## SrMgCuZn2 intermetallic (space group Imm2, no. 44), (001)-oriented surface
ML-RPBE results
CO adsorption energy (RPBE): -0.65 eV

## PtSeS (space group P213, no. 198), temperature: 300
ML-r²SCAN results
isotopically pure average lattice thermal conductivity at 300 K (r2SCAN, BTE): 21.1 W/(m·K)

## ZnRuAgSiTe4 (space group I-4, no. 82), V_Si
ML-HSE results
remark: further charges may be stable
(+1/0) thermodynamic transition level above the valence band edge: 0.19 eV

## tin in tungsten at 900 K
ML-r²SCAN results
GB segregation free energy: -1.51 eV

## glassy Ge–Si–As–Se (39 at.% Ge, 6 at.% Si, 12 at.% As and 43 at.% Se)
ML-r2SCAN+D3 results
remark: a learned potential made the glass
predicted Eg (without band tails): 1.42 eV

## Cd2TeSe (space group I-42d, no. 122), Cd_i, in the growth that favours it most
ML-r2SCAN with HSE06 band edges results
remark: further charges may be stable
energy of defect formation with the Fermi level at the gap centre: 0.75 eV

## Hf5Mo4Fe intermetallic (space group P4/mmm, no. 123)
ML-r²SCAN results
compression modulus: 156 GPa

## CuPO3(100) surface (space group P212121, no. 19)
ML-GGA-PBEsol results
specific surface energy: 0.30 J/m^2

## Mo3Si on AlGaAs2(110)
ML-r²SCAN results
interfacial energy γ: 1.62 J/m^2

## junction between Ga0.5Al0.5Sb and Zn0.25Mg0.75Se0.75Te0.25 on a (001) InP substrate
ML-HSE06 + spin-orbit coupling results
remark: this method failed a lab check
conduction band offset (Zn0.25Mg0.75Se0.75Te0.25 relative to Al0.5Ga0.5Sb): -0.15 eV

## junction between gallium arsenide and Ga0.4375Al0.5625As on a (001) In0.3125Ga0.6875As0.5P0.5 substrate
ML-HSE06 + spin-orbit coupling results
remark: this method failed a lab check
valence band offset (GaAs relative to Al0.5625Ga0.4375As): 0.33 eV

## CrB-structured vanadium monoboride (101)/iron (110) interface
ML-r2SCAN+rVV10 results
remark: this method failed a lab check
interfacial cleavage energy: 4.64 J/m^2

## Cd6HfO8 (cadmium hafnium oxide) (space group Fm-3m, no. 225)
ML-r²SCAN results
isotopically pure average lattice thermal conductivity at 300 K (r2SCAN, BTE): 4.3 W/(m·K)

## RbBaYSe3 (space group I222)
ML-r²SCAN results
isotopically pure average lattice thermal conductivity at 300 K (r2SCAN, BTE): 1.50 W/(m·K)

## hexagonal cobalt (10-10)/skutterudite iridium triarsenide (100) interface
ML-r2SCAN+rVV10 with HSE06 band edges results
remark: this method failed a lab check
ΦBn: 1.06 eV

## La4SbSe2S (space group Imma, no. 74)
ML-HSE results
predicted band gap Eg: 0.00 eV

## ScTiSnC (scandium titanium tin carbide) (space group P63mc, no. 186)
ML-r²SCAN results
heat of formation: -0.79 eV per atom

## Te2O3F2 (space group P-1, no. 2), N_Te
ML-HSE results
remark: further charges may be stable
(0/-1) thermodynamic transition level above the valence band edge: 1.51 eV

## rock salt-structured potassium bromide (001)/silver (001) interface
ML-r2SCAN+rVV10 with HSE06 band edges results
ΦBn: 2.16 eV

## C13H20Cl2O5 (space group P1, no. 1)
ML-r2SCAN+rVV10 results
me*: 9.4 mₑ

## vanadium phosphide/germanium (100) contact
ML-r²SCAN results
interfacial energy γ: 1.60 J/m^2

## junction between Ga0.625In0.375As and AlP0.3125As0.6875 on a (001) GaAs substrate
ML-HSE06 + spin-orbit coupling results
remark: this method failed a lab check
conduction band offset (AlAs0.6875P0.3125 relative to In0.375Ga0.625As): 0.29 eV

## BaGd2PdO5 (space group P4/mbm)
ML-r2SCAN and HSE06 results
optical dielectric constant: 4.79

## WIr intermetallic (space group Pmma, no. 51), (001)-oriented surface
ML-RPBE results
ΔE_H (RPBE): -0.51 eV

## cubic platinum diphosphide (110) deposited on orthorhombic lanthanum ferrite (100)
ML-r2SCAN+rVV10 with HSE06 band edges results
valence band offset (PtP2 relative to LaFeO3): 1.65 eV

## TiNbGaC (space group P63mc)
ML-r²SCAN results
heat of formation: -0.75 eV per atom

## glassy tantalum titanium silicon oxide (Ti/(Ta+Ti+Si) = 0.07, Si/(Ta+Ti+Si) = 0.02)
ML-r2SCAN+rVV10 results
remark: a learned potential made the glass
mass density ρm: 7.19 g/cc

## Ir3Ti on amorphous ZrO2
ML-r²SCAN results
remark: a learned potential made the glass; this method failed a lab check
effective work function: 4.57 eV

## Im-3m Mo(110) on R-3 NaBiO3(0001)
ML-r2SCAN+rVV10 with HSE06 band edges results
remark: this method failed a lab check
ΦBn: -0.67 eV

## glassy Mg-Al-Ti-Y-O-N (cation ratio Mg:Al:Ti:Y = 52:34:8:6, N/(N+O) = 0.28)
an ML model of a learned potential results
ρ_mass: 3.21 g/cc

## AGSe(10-10) surface (space group R-3m, no. 166)
ML-r²SCAN results
DFT-r2SCAN CH3 adsorption energy: 0.84 eV

## Hf3Sn2Te10 (hafnium tin telluride) (space group Pbcn, no. 60)
ML-r2SCAN+rVV10 results
remark: without LO-TO splitting
top zone-centre optical mode: 195 cm⁻¹